Calculated results with some random noise added

approximate HSE predicts that a complex of the oxygen vacancy and substitutional fluorine on the oxygen site in monoclinic HfO2 has an E_bind (positive if bound) for F_O^{•} + V_O^{×} → (F_O–V_O)^{•} of 0.13 eV.
approximate HSE predicts that Si on Y's site next to Si on Y's site in cubic Y2O3 (space group Ia-3) has an E_bind (positive if bound) for Si_Y^{•} + Si_Y^{••} → (Si_Y–Si_Y)^{•••} of 0.75 eV.
approximate HSE predicts that a complex of substitutional lithium on the aluminum site and substitutional carbon on the nitrogen site in 2H-AlN (remark: C_N–Li_Al(+4) can rearrange into a lower defect; C_N–Li_Al(+4) may not be converged; C_N–Li_Al can rearrange into a lower defect) has an E_bind (positive if bound) for C_N^{•••} + Li_Al^{•} → (C_N–Li_Al)^{••••} of 5.71 eV.
approximate HSE gives a complex of the silicon vacancy and substitutional magnesium on the silicon site in 4H-SiC (space group P6_3mc, no. 186) (remark: Mg_Si–v_Si(-4) may not be converged; Mg_Si–v_Si can rearrange into a lower defect; v_Si can rearrange into a lower defect) an E_bind (positive if bound) for Mg_Si′′ + V_Si′′ → (Mg_Si–V_Si)′′′′ of -1.78 eV.
approximate HSE gives Al on Ga's site next to Fe on Ga's site in beta-Ga2O3 (space group C2/m) a charge-state transition level (0/-) referenced to the VBM of 3.7 eV.
approximate HSE gives Si on Hf's site next to interstitial O in HfZrO4 (space group Pc) (an ordered alloy) (remark: some electrons of Si_Hf–O_i(-4) may be the host's own; Si_Hf–O_i(-4) may not be converged) a charge-state transition level (2-/4-) referenced to the VBM of 4.97 eV.
approximate HSE gives a complex of substitutional tin and substitutional aluminum in Si-I an E_bind (positive if bound) for Al_Si′ + Sn_Si^{×} → (Al_Si–Sn_Si)′ of -0.01 eV.
approximate r²SCAN gives sulfur interstitial migration in zircon-type HfSiO4 (space group I4_1/amd, no. 141) (q=+2) a migration barrier along [0 0 1] of 1.48 eV.
approximate HSE predicts that a complex of substitutional tin on the gallium site and substitutional carbon on the nitrogen site in wurtzite GaN has an E_bind (positive if bound) for C_N′ + Sn_Ga^{•} → (C_N–Sn_Ga)^{×} of 0.84 eV.
approximate r²SCAN predicts that nitrogen interstitial migration in monoclinic ZrO2 (space group P2_1/c, no. 14) (q=+3) has a migration energy barrier E_m parallel to the (1 0 0) plane of 2.04 eV.
approximate HSE predicts that a complex of substitutional silicon on the boron site and substitutional beryllium on the boron site in h-BN (space group P6_3/mmc, no. 194) has an E_bind (positive if bound) for Be_B^{×} + Si_B^{•} → (Be_B–Si_B)^{•} of 0.06 eV.